Learned estimates of DFT results (not calculations)

Cu6Sr5 in C2/c, Cu migration by the vacancy mechanism, path: the easiest; ML-r2SCAN on a learned potential's paths; migration energy barrier: 0.85 eV
SmVO4 in I41/amd, Sm migration by the vacancy mechanism, charge: 3, path: the easiest; ML-HSE06 on a learned potential's paths; migration energy barrier: 2.35 eV
GaMnSi in P4/mmm, Mn diffusion via vacancies, path: the easiest; ML-r2SCAN on a learned potential's paths; migration energy barrier: 2.52 eV
Ca3GeNd2O8 in #152, migration of the oxygen vacancy, ion charge: -2, path: the easiest; ML-HSE06 on a learned potential's paths; migration energy barrier: 0.48 eV
Co7Al22O40 in C2, Co migration by the interstitial mechanism, charge: 1, path: the easiest; ML-HSE06 on a learned potential's paths; migration energy barrier: 1.37 eV
Al$_{3}$H$_{2}$NaO$_{6}$ in R$\bar{3}$m, O diffusion via vacancies, ion charge: -2, path: the easiest; ML-r2SCAN on a learned potential's paths; migration energy barrier: 1.43 eV
MnPSe2 in I-42d, Mn migration by the vacancy mechanism, charge: 2, path: the easiest; ML-r2SCAN on a learned potential's paths; migration energy barrier: 0.71 eV
CdMgTe2 in P-4m2, Te migration by the interstitial mechanism, path: the easiest; ML-r2SCAN+rVV10 on a learned potential's paths; migration energy barrier: 0.22 eV